According to ML-r2SCAN+rVV10, NdB6 (111) deposited on LaMg2 (111) (remark: this method failed a lab check) has an ideal work of separation of 1.97 J/m2.

According to ML-r2SCAN+rVV10, Pd2Si (10-10) deposited on Bi2Se3O10 (100) (remark: this method failed a lab check) has an ideal work of separation of 1.19 J/m2.

According to ML-r2SCAN+rVV10, NaCl (100) deposited on KGa3 (112) (remark: this method failed a lab check) has an ideal work of separation of 0.23 J/m2.

According to ML-r2SCAN+rVV10, Fm-3m MgS(100) on Fm-3m HoN(100) (remark: this method failed a lab check) has an ideal work of separation of 0.61 J/m2.

At the ML-r2SCAN+rVV10 level, PrPt2 (111) deposited on TaSi2 (0001) (remark: this method failed a lab check) shows an ideal work of separation of 3.41 J/m2.

According to ML-r2SCAN+rVV10, SnSe2 (0001) deposited on Th3N4 (0001) (remark: this method failed a lab check) has an ideal work of separation of 0.58 J/m2.

At the ML-r2SCAN+rVV10 level, cubic ZnS (111)A deposited on CoCr2O4 (110) (remark: this method failed a lab check) shows an ideal work of separation of 1.53 J/m2.

According to ML-r2SCAN+rVV10, NbC (100) deposited on Ba2OTe (001) (remark: this method failed a lab check) has an ideal work of separation of 0.59 J/m2.

At the ML-r2SCAN+rVV10 level, P4/nmm BiOCl(001) on I4/mmm Ca4Sb2O(001) (remark: this method failed a lab check) shows an ideal work of separation of 0.41 J/m2.

According to ML-r2SCAN+rVV10, P63/mmc Mg(0001) on I-42d AgInSe2(101) (remark: this method failed a lab check) has an ideal work of separation of 1.03 J/m2.

At the ML-r2SCAN+rVV10 level, MgAl2O4 (110) deposited on NdPdBi (110) (remark: this method failed a lab check) shows an ideal work of separation of 1.37 J/m2.

According to ML-r2SCAN+rVV10, NbSb2 (001) deposited on TiSi2 (010) [Cmcm] (remark: this method failed a lab check) has an ideal work of separation of 3.11 J/m2.

According to ML-r2SCAN+rVV10, Ta5B6 (010) deposited on V2AlC (0001) (remark: this method failed a lab check) has an ideal work of separation of 6.15 J/m2.

According to ML-r2SCAN+rVV10, P42/mnm TaO2(100) on P6/mmm Li3N(10-10) (remark: this method failed a lab check) has an ideal work of separation of 1.17 J/m2.

According to ML-r2SCAN+rVV10, ε-GaSe (0001) deposited on SrS2 (112) (remark: this method failed a lab check) has an ideal work of separation of 0.33 J/m2.

At the ML-r2SCAN+rVV10 level, Ir (110) deposited on Zr5Ge3 (10-10) (remark: this method failed a lab check) shows an ideal work of separation of 5.89 J/m2.

According to ML-r2SCAN+rVV10, Dy2O3 (110) deposited on Al2TiO5 (010) (remark: this method failed a lab check) has an ideal work of separation of 1.56 J/m2.

At the ML-r2SCAN+rVV10 level, HoMg (100) deposited on Cu (111), lattice match 3 (remark: this method failed a lab check) shows an ideal work of separation of 2.80 J/m2.

According to ML-r2SCAN+rVV10, CdF2 (111) deposited on MgF2 (100) (remark: this method failed a lab check) has an ideal work of separation of 1.01 J/m2.

According to ML-r2SCAN+rVV10, ThSe2 (100) deposited on Ca3PN (110) (remark: this method failed a lab check) has an ideal work of separation of 0.78 J/m2.

At the ML-r2SCAN+rVV10 level, AlGaAs2 (100) [zincblende (110)] deposited on ZnO2H2 (101) (remark: this method failed a lab check) shows an ideal work of separation of 1.12 J/m2.

At the ML-r2SCAN+rVV10 level, PbF2 (111) deposited on SrGd2O4 (100) (remark: this method failed a lab check) shows an ideal work of separation of 0.95 J/m2.

According to ML-r2SCAN+rVV10, Fd-3m LaNi2(111) on Pnma MgB4(001), fit 2 (remark: this method failed a lab check) has an ideal work of separation of 2.94 J/m2.

At the ML-r2SCAN+rVV10 level, Fm-3m TiN(100) on P21/c La2SiO5(100) (remark: this method failed a lab check) shows an ideal work of separation of 0.94 J/m2.

According to ML-r2SCAN+rVV10, MgF2 (110) deposited on Pd2Si (0001) (remark: this method failed a lab check) has an ideal work of separation of 0.57 J/m2.

According to ML-r2SCAN+rVV10, Au (100) deposited on PtS (101) (remark: this method failed a lab check) has an ideal work of separation of 1.60 J/m2.

According to ML-r2SCAN+rVV10, P-4m2 AlInP2(100) [zincblende (110)] on R-3m B(01-12) (remark: this method failed a lab check) has an ideal work of separation of 2.25 J/m2.

According to ML-r2SCAN+rVV10, SrSn2As2 (0001) deposited on Sc3InN (111) (remark: this method failed a lab check) has an ideal work of separation of 1.38 J/m2.

At the ML-r2SCAN+rVV10 level, AgCuS (010) deposited on CdTe (110) (remark: this method failed a lab check) shows an ideal work of separation of 0.42 J/m2.

According to ML-r2SCAN+rVV10, I4/mcm Ta2B(001) on R-3m CaCN2(01-12) (remark: this method failed a lab check) has an ideal work of separation of 1.30 J/m2.

At the ML-r2SCAN+rVV10 level, NdZn (110) deposited on Ba2Nb5O9 (001) (remark: this method failed a lab check) shows an ideal work of separation of 1.80 J/m2.

At the ML-r2SCAN+rVV10 level, SrHCl (001) deposited on BaO2H2 (10-1) (remark: this method failed a lab check) shows an ideal work of separation of 0.41 J/m2.